ML-DFT-r2SCAN gives orthorhombic Hf3CuAl3 [Imm2] a spin polarization at the Fermi level of -5 %.

ML-DFT-HSE06 gives monoclinic Lu15ScO16Se8 [Cm] a n_max − n_min of 0.106.

ML-HSE06+SOC predicts that Al0.625Ga0.375Sb/Al0.25Ga0.75As0.5625Sb0.4375 on Al0.6875Ga0.3125As(001) has a predicted band gap Eg of Al0.25Ga0.75As0.5625Sb0.4375 of 1.14 eV.

ML-DFT-r2SCAN gives trigonal Tb2O2S (terbium oxysulfide) [P-3m1] a polaron binding energy E_pol (electron) of 98 meV.